* CaPuGaBr<sub>6</sub> (P312): ML-r2SCAN+rVV10 shifted to the HSE06 gap ideal PCE at 0.5 μm absorber thickness (direct transitions only) 2.2 %
* Ba<sub>13</sub>Mn<sub>6</sub>V<sub>4</sub>S<sub>23</sub>O<sub>8</sub> (P-1): ML-r2SCAN+U shifted to the HSE06 gap ideal PCE at 0.5 μm absorber thickness (direct transitions only) 22.8 %
* Sr2ScPN4 (Pmn21): ML-r2SCAN shifted to the HSE06 gap ideal PCE at 0.5 μm absorber thickness (direct transitions only) 2.1 %
* RhTiBr<sub>7</sub> (Pc): ML-r2SCAN+rVV10 shifted to the HSE06 gap ideal PCE at 0.5 μm absorber thickness (direct transitions only) 12.7 %